# Neural-network predictions for known or invented materials (not first-principles results)

ML-HSE06 + spin-orbit coupling run on SiGe (Ge content 59.375%)/SiGe (Ge content 78.125%) heterojunction grown on Ge(001) (remark: this method failed a lab check) finished: valence-band edge of Si0.40625Ge0.59375 above that of Si0.21875Ge0.78125 = -0.10 eV
ML-HSE06 + spin-orbit coupling run on AlGaAs (Al content 18.75%)/AlAsSb (Sb content 75%) heterojunction grown on GaAs(110) (remark: this method failed a lab check) finished: valence-band edge of Al0.1875Ga0.8125As above that of AlAs0.25Sb0.75 = -0.66 eV
ML-HSE06 + spin-orbit coupling run on InGaAs (In content 50%)/InAlP (In content 62.5%) heterojunction grown on In0.6875Al0.3125As(001) (remark: this method failed a lab check) finished: valence-band edge of In0.5Ga0.5As above that of In0.625Al0.375P = 0.47 eV
ML-HSE06 + spin-orbit coupling run on AlGaP (Al content 68.75%)/InAlP (In content 6.25%) heterojunction grown on GaAs0.34P0.66(110) (remark: this method failed a lab check) finished: valence-band edge of Al0.6875Ga0.3125P above that of In0.0625Al0.9375P = 0.15 eV